A fitted model's guesses for real and hypothetical materials (not simulated directly).

## Ba3As4 [Fdd2], (111) surface
ML-r2SCAN meta-GGA results
surface energy γ: 0.47 J/m^2

## Ba₂MgGa₂GeO₁₀ [P1]
ML-r2SCAN meta-GGA results
lattice contribution to the thermal conductivity at 300 K (directional average, single isotope per element, r2SCAN + BTE): 2.00 W/m-K

## Sr₃LuIrO₆ [R-3c]
ML-HSE06 hybrid DFT results
estimated VBM–CBM gap: 3.88 eV

## BL TiSeTe
ML-r2SCAN+rVV10 results
remark: this method failed a lab check
work of adhesion: 0.338 J/m^2

## cubic antiperovskite Ba₃BiN, V_Ba center
ML-r2SCAN with HSE06 band edges results
remark: further charges may be stable
ε(+/0) − E_v: 0.09 eV

## gallium nitride with an amorphous Hf₀.₉La₀.₁O₁.₉₅ overlayer
ML-r2SCAN with hybrid band edges results
remark: a learned potential made the glass; this method failed a lab check
ΔE_c (Hf₀.₉La₀.₁O₁.₉₅ relative to GaN): 1.88 eV

## Hg₀.₅₆₂₅Cd₀.₄₃₇₅Te–CdSe₀.₀₆₂₅Te₀.₉₃₇₅ heterointerface (substrate: CdTe(110))
ML-HSE06+SOC results
remark: this method failed a lab check
hole barrier from Hg₀.₅₆₂₅Cd₀.₄₃₇₅Te into CdSe₀.₀₆₂₅Te₀.₉₃₇₅: 0.30 eV

## CaMg2 on Si(001)
ML-r2SCAN with HSE06 band edges results
remark: this method failed a lab check
n-type SBH: 0.17 eV